Formula & Symmetry & Case & Method & Remark & Result \\
\hline
triclinic Mg4ZrN4 & P-1, #2 & substitutional carbon impurity at the nitrogen site & ML-r2SCAN with HSE06 band edges & further charges may be stable & transition level above valence band (+1/0) 0.70 eV \\
CaTe(100) [Fm-3m]/LaOBr(001) [P4/nmm] interface & - & - & ML-r2SCAN+rVV10 & this method failed a lab check & work of separation 0.32 J/m² \\
bilayer V2SbS2 & - & - & ML-r2SCAN+rVV10 & this method failed a lab check & work of separation 0.404 J/m² \\
β-NaFeO2-type LiGaSe2 & - & (100) surface, from the bulk band edges & ML-hybrid DFT (HSE06) & - & ionization energy 6.62 eV \\
orthorhombic Ba2ScInTe5 & Cmc21, #36 & - & ML-r2SCAN+rVV10 & - & energy of formation -1.49 eV/atom \\
rhombohedral Ba2Co2PaI6 & R-3m, #166 & - & ML-hybrid DFT (HSE06) & - & predicted band gap 1.40 eV \\
tetragonal Sc2Hg4Po2S3 & I-42d, #122 & (100) surface & ML-r2SCAN+rVV10 & - & ionization energy 4.89 eV \\
tetragonal ordered ZnSe0.5S0.5 & P-4m2, #115 & selenium-on-zinc antisite defect & ML-hybrid DFT (HSE06) & further charges may be stable & transition level above valence band (+1/0) 0.62 eV \\
YGe3(010) [Cmcm]/InSe(0001) [P-6m2] interface & - & - & ML-r2SCAN+rVV10 with HSE06 band edges & this method failed a lab check & electron barrier 0.31 eV \\
monoclinic NiPd3Si4 & P21/m, #11 & (012) surface & ML-RPBE & - & adsorption energy of C by RPBE 3.09 eV \\
CaTe & F-43m & (100) surface, from the bulk band edges & ML-r2SCAN+rVV10 & - & ionization energy 6.12 eV \\
P4/nmm PrOBr(001) on Cmcm AgCuS(110), fit 2 & - & - & ML-r2SCAN+rVV10 with HSE06 band edges & 4f levels left out & valence offset (film less substrate) -3.09 eV \\
orthorhombic MnTlF5 & Cmcm, #63 & (110) surface, from the bulk band edges & ML-hybrid DFT (HSE06) & - & ionization energy 7.88 eV \\
IrSn/Si(100) contact, with segregated Sb & - & - & ML-DFT (r2SCAN) & - & interface energy 0.18 J/m² \\
Ba2SnO3 & P63 & - & ML-DFT (r2SCAN) & - & mean lattice thermal conductivity with one isotope of each element at 300 K by the Boltzmann equation in r2SCAN 1.39 W/(m K) \\
monoclinic Sr2BiCoO6 & C2/m, #12 & - & ML-r2SCAN+U & - & hole mass 1.13 m_e \\